These calculated values have been blurred a little, so none is exact

| compound | symmetry | case | method | remark | result |
|---|---|---|---|---|---|
| monoclinic zirconia | - | pair made of a vacant zirconium site and zirconium-site hafnium | approximate hybrid DFT (HSE06) | the host may rearrange around Hf_Zr–v_Zr(0); Hf_Zr–v_Zr can rearrange into a lower defect; the host may rearrange around v_Zr(0); v_Zr can rearrange into a lower defect | binding energy of the complex (positive means attraction) for Hf_Zr⁰ + Va_Zr⁰ → (Hf_Zr-Va_Zr)⁰ -0.25 eV |
| diamond cubic silicon | - | pair made of copper at an interstitial site and substitutional tin | approximate hybrid DFT (HSE06) | - | binding energy of the complex (positive means attraction) for Sn_Si⁰ + Cuᵢ⁺¹ → (Sn_Si-Cuᵢ)⁺¹ 0.15 eV |
| wurtzite aluminum nitride | - | pair made of aluminum-site zinc and aluminum-site beryllium | approximate hybrid DFT (HSE06) | - | binding energy of the complex (positive means attraction) for Be_Al⁰ + Zn_Al⁰ → (Be_Al-Zn_Al)⁰ 0.43 eV |
| tetragonal strontium titanate | - | pair made of a vacant titanium site and oxygen-site fluorine | approximate hybrid DFT (HSE06) | sensitive to the host's soft mode; the perfect host can distort, which the reference lacks; F_O–v_Ti can rearrange into a lower defect; v_Ti can rearrange into a lower defect | binding energy of the complex (positive means attraction) for n-type limit, EF = Ec 0.53 eV |
| wurtzite zinc oxide | No. 186 | pair made of a vacant oxygen site and zinc-site tin | approximate hybrid DFT (HSE06) | - | binding energy of the complex (positive means attraction) for Sn_Zn⁺² + Va_O⁰ → (Sn_Zn-Va_O)⁺² 1.21 eV |
| alpha-quartz silica | - | pair made of silicon-site gallium and silicon-site boron | approximate hybrid DFT (HSE06) | - | binding energy of the complex (positive means attraction) for B_Si⁰ + Ga_Si⁻¹ → (B_Si-Ga_Si)⁻¹ 0.53 eV |
| zircon-type hafnium silicate | - | pair made of silicon-site phosphorus and silicon-site phosphorus | approximate hybrid DFT (HSE06) | - | binding energy of the complex (positive means attraction) for P_Si⁻¹ + P_Si⁻¹ → (P_Si-P_Si)⁻² -0.51 eV |
| sapphire (alumina) | - | pair made of a vacant oxygen site and oxygen-site carbon | approximate hybrid DFT (HSE06) | the host may rearrange around C_O–v_O(-2) | binding energy of the complex (positive means attraction) for C_O⁻² + Va_O⁰ → (C_O-Va_O)⁻² 0.83 eV |
| zinc-blende gallium antimonide | No. 216 | pair made of antimony-site silicon and gallium on the antimony site | approximate hybrid DFT (HSE06) | Ga_Sb(0) may not be converged | binding energy of the complex (positive means attraction) for Ga_Sb⁰ + Si_Sb⁻¹ → (Ga_Sb-Si_Sb)⁻¹ -0.02 eV |
| bixbyite scandium oxide | - | pair made of a vacant scandium site and scandium-site magnesium | approximate hybrid DFT (HSE06) | the host may rearrange around v_Sc(+1) | binding energy of the complex (positive means attraction) for Mg_Sc⁻¹ + Va_Sc⁺¹ → (Mg_Sc-Va_Sc)⁰ 0.82 eV |
| bixbyite In2O3 | Ia-3 | Zn on In's site next to a vacancy of In | approximate hybrid DFT (HSE06) | Zn_In–v_In(-4) may not be converged | binding energy of the complex (positive means attraction) for Zn_In⁻¹ + Va_In⁻³ → (Zn_In-Va_In)⁻⁴ -0.67 eV |
| cassiterite (tin dioxide) | - | pair made of tin-site indium and tin-site indium | approximate hybrid DFT (HSE06) | - | binding energy of the complex (positive means attraction) for In_Sn⁻¹ + In_Sn⁰ → (In_Sn-In_Sn)⁻¹ -0.15 eV |